Surrogate-model predictions

[ML-r2SCAN+rVV10] Fm-3m CsH(110) on Pnma Ca2Sn(100): ideal work of separation = 0.71 J/m²
[ML-r2SCAN+rVV10] tetragonal Ni3P(110)/face-centered cubic Rh(111) interface: ideal work of separation = 3.51 J/m²
[ML-r2SCAN+rVV10] Ca(111) bonded to scheelite-type BaWO4(001) (remark: this method failed a lab check: a work of adhesion's change between two substrates): ideal work of separation = 0.92 J/m²
[ML-r2SCAN+rVV10] rhombohedral Bi2Te3(0001)/trigonal SnS2(0001) interface: ideal work of separation = 0.22 J/m²
[ML-r2SCAN+rVV10] tetragonal Bi2O2Se(103)/orthorhombic SnS(100) interface: ideal work of separation = 0.47 J/m²
[ML-r2SCAN+rVV10] Pm-3m BaNbO3(111) on I4/mmm HfH2(101): ideal work of separation = 1.94 J/m²
[ML-r2SCAN+rVV10] A15 Nb3Au(100)/tetragonal TiAl(110) interface: ideal work of separation = 3.51 J/m²
[ML-r2SCAN+rVV10] face-centered cubic Pd(100)/rhombohedral HgIn(01-12) interface: ideal work of separation = 3.18 J/m²
[ML-r2SCAN+rVV10] cuprite Cu2O(111)/SiC(111)B [F-43m] interface: ideal work of separation = 3.11 J/m²
[ML-r2SCAN+rVV10] trigonal TiSe2(0001)/hexagonal WB2(10-12) interface: ideal work of separation = 1.1 J/m²
[ML-r2SCAN+rVV10] P4/mbm YB4(110) on Pm-3m YPt3(100): ideal work of separation = 4.13 J/m²
[ML-r2SCAN+rVV10] tetragonal TaO2(101)/hexagonal Cd(0001) interface: ideal work of separation = 0.79 J/m²
[ML-r2SCAN+rVV10] pyroxene-type BiGaO3(100)/rhombohedral AlF3(01-12) interface: ideal work of separation = 1.2 J/m²
[ML-r2SCAN+rVV10] hexagonal MoP(10-10)/rhombohedral Bi(0001) interface: ideal work of separation = 0.79 J/m²
[ML-r2SCAN+rVV10] Fm-3m GeTe(111) on P63/mmc SrAgP(10-12): ideal work of separation = 0.94 J/m²
[ML-r2SCAN+rVV10] P63/mmc Ti(0001) on I4/mcm CoSn2(110): ideal work of separation = 3.35 J/m²
[ML-r2SCAN+rVV10] cubic SrF2(111)/tetragonal Ba2HfS4(110) interface: ideal work of separation = 0.51 J/m²
[ML-r2SCAN+rVV10] CsCl-type VTc(100)/tetragonal LaCuOSe(100) interface (remark: this method failed a lab check: work of separation): ideal work of separation = 2.33 J/m²
[ML-r2SCAN+rVV10] Fe(110) on CoO-ended PtCoO2(01−11) (delafossite structure) (remark: this method has passed no lab check, and failed one on pairs that react): ideal work of separation = 3.23 J/m²
[ML-r2SCAN+rVV10] hexagonal Tc(0001)/cubic AlAs(110) interface (remark: this method failed a lab check: work of separation): ideal work of separation = 2.33 J/m²
[ML-r2SCAN+rVV10] B1 HoS(100)/tetragonal BaNb7O9(001) interface: ideal work of separation = 1.46 J/m²
[ML-r2SCAN+rVV10] Ni(001) on Ni2B(101) (CuAl2 structure) (remark: this method has passed no lab check, and failed one on pairs that react): ideal work of separation = 4.69 J/m²
[ML-r2SCAN+rVV10] cubic FeRh(111)/rock-salt NbN(100) interface: ideal work of separation = 2.64 J/m²
[ML-r2SCAN+rVV10] Au(111) bonded to CrB-type YSi(010) (remark: this method has passed no lab check, and failed one on pairs that react): ideal work of separation = 2.52 J/m²
[ML-r2SCAN+rVV10] hexagonal SrPd5(0001)/face-centered cubic Pb(100) interface: ideal work of separation = 2.63 J/m²
[ML-r2SCAN+rVV10] face-centered cubic Rh(100)/rhombohedral KLaO2(10-14) interface (remark: this method failed a lab check: work of separation): ideal work of separation = 1.19 J/m²
[ML-r2SCAN+rVV10] Pm-3m Sr3BiN(110) on I-42d CuAlS2(110): ideal work of separation = 1.14 J/m²
[ML-r2SCAN+rVV10] Bi(0001) bonded to B-type pentoxide-type Ta2O5(110) (remark: this method failed a lab check: a work of adhesion's change between two substrates): ideal work of separation = 0.43 J/m²
[ML-r2SCAN+rVV10] cubic Ir(110)/hexagonal Ru7B3(10-10) interface: ideal work of separation = 5.19 J/m²
[ML-r2SCAN+rVV10] Cu3Au-type VIr3(110)/rutile-type RuO2(100) interface: ideal work of separation = 3.46 J/m²
[ML-r2SCAN+rVV10] tetragonal Cs2HgO2(001)/cubic BAs(100) interface: ideal work of separation = 0.41 J/m²
[ML-r2SCAN+rVV10] γ-Sr2GeSe4(010)/tetragonal CuAlS2(110) interface: ideal work of separation = 0.78 J/m²